Estimated by a model fitted to DFT

With ML-estimated r²SCAN+rVV10, we obtain for Pm-3m RuAl(110) on P-6m2 MoP(10-10) a W_sep of 3.73 J/m². With ML-estimated r²SCAN+rVV10, we obtain for the CuAu(101)/LaPO₄(010) (monazite structure) interface (remark: this method failed a lab check: a work of adhesion's change between two substrates) a W_sep of 0.53 J/m². With ML-estimated r²SCAN+rVV10, we obtain for R-3m KLaTe2(10-14) on Pnnm InS(010) a W_sep of 0.59 J/m². With ML-estimated r²SCAN+rVV10, we obtain for Zr(101̄0) on AgScO₂(011̄2) (remark: this method failed a lab check: work of separation) a W_sep of 3.13 J/m². Calculations on MoP₂(111) on hexagonal La(0001) with ML-estimated r²SCAN+rVV10 yield a W_sep of 2.89 J/m². Calculations on P-6m2 MoP(0001) on I41/amd BaCu2O2(001) with ML-estimated r²SCAN+rVV10 (remark: this method failed a lab check: work of separation) yield a W_sep of 2.16 J/m². With ML-estimated r²SCAN+rVV10, we obtain for NbRu(110) on TaC(100) a W_sep of 3.6 J/m². Calculations on Pt(110) on NiF₂(100) with ML-estimated r²SCAN+rVV10 (remark: this method failed a lab check: work of separation) yield a W_sep of 0.74 J/m². Calculations on Fm-3m TiN(100) on C2/m Ga4GeO8(20-1) with ML-estimated r²SCAN+rVV10 (remark: this method failed a lab check: work of separation) yield a W_sep of 1.02 J/m². Calculations on the Pd(111)/AlN(112̄0) (wurtzite structure) interface with ML-estimated r²SCAN+rVV10 (remark: this method failed its lab check) yield a W_sep of 2.35 J/m². With ML-estimated r²SCAN+rVV10, we obtain for TiC(100) on SrO(100) (remark: this method failed a lab check: work of separation) a W_sep of 0.62 J/m². With ML-estimated r²SCAN+rVV10, we obtain for Ti₃O(101̄0) on Cs₂P₃(001) (remark: this method failed a lab check: work of separation) a W_sep of 0.29 J/m². Calculations on the Pt(111)/RhSi(110) (FeSi structure) interface with ML-estimated r²SCAN+rVV10 (remark: this method has passed no lab check, and failed one on pairs that react) yield a W_sep of 3.86 J/m². With ML-estimated r²SCAN+rVV10, we obtain for LaInO₃(001) on PtP₂(110) a W_sep of 1.63 J/m². Calculations on TaSi₂(0001) on Ag(100) with ML-estimated r²SCAN+rVV10 yield a W_sep of 2.41 J/m². Calculations on Cu3Au(111) on HfSi2(111) (C49 structure) with ML-estimated r²SCAN+rVV10 (remark: this method has passed no lab check, and failed one on pairs that react) yield a W_sep of 2.67 J/m². Calculations on P6/mmm LaGa2(0001) on Pm-3m ScRh3(100) with ML-estimated r²SCAN+rVV10 yield a W_sep of 3.94 J/m². Calculations on P-62m Pt2Ge(10-10) on Fm-3m InTe(100) with ML-estimated r²SCAN+rVV10 yield a W_sep of 1.53 J/m². Calculations on Ta₅Si₃(211) on AcH₂(111) with ML-estimated r²SCAN+rVV10 yield a W_sep of 2.02 J/m². With ML-estimated r²SCAN+rVV10, we obtain for Zr₂InN(0001) on Hf(0001) a W_sep of 4.15 J/m². Calculations on Pnma TiSi(001) on P42/mnm RuO2(100) with ML-estimated r²SCAN+rVV10 yield a W_sep of 3.8 J/m². Calculations on hexagonal Co(0001) on tetragonal PbTiO₃(100) with ML-estimated r²SCAN+rVV10 (remark: this method failed a lab check: work of separation) yield a W_sep of 1.52 J/m². Calculations on TaIr₃(100) on ZnSe(110) with ML-estimated r²SCAN+rVV10 (remark: this method failed a lab check: work of separation) yield a W_sep of 2.18 J/m². Calculations on WC(101̄0) on Ba₃SiO₅(001) with ML-estimated r²SCAN+rVV10 (remark: this method failed a lab check: work of separation) yield a W_sep of 0.82 J/m². With ML-estimated r²SCAN+rVV10, we obtain for the Be(0001)/TaN(101̄0) (tungsten carbide structure) interface (remark: this method has passed no lab check, and failed one on pairs that react) a W_sep of 1.91 J/m². Calculations on Cr(100) on MgMoN₂(101̄2) with ML-estimated r²SCAN+rVV10 (remark: this method failed a lab check: work of separation) yield a W_sep of 4.08 J/m². Calculations on the Ce(111)/B-ended MoB₂(0001) (rhombohedral MoB₂ structure) interface with ML-estimated r²SCAN+rVV10 (remark: this method has passed no lab check, and failed one on pairs that react) yield a W_sep of 4.16 J/m². With ML-estimated r²SCAN+rVV10, we obtain for the Pd(111)/Ta-ended TaN(101̄1) (tungsten carbide structure) interface (remark: this method has passed no lab check, and failed one on pairs that react) a W_sep of 5 J/m². Calculations on NiB(010) on ScAl₃(100) with ML-estimated r²SCAN+rVV10 yield a W_sep of 3.64 J/m². Calculations on TiTe₂(0001) on MoO₃(100) with ML-estimated r²SCAN+rVV10 (remark: this method failed a lab check: work of separation) yield a W_sep of 0.22 J/m². Calculations on W₅Si₃(101) on YSi(001) with ML-estimated r²SCAN+rVV10 yield a W_sep of 2.94 J/m². With ML-estimated r²SCAN+rVV10, we obtain for Ho(101̄0) on TiGa₃(101) a W_sep of 3.14 J/m².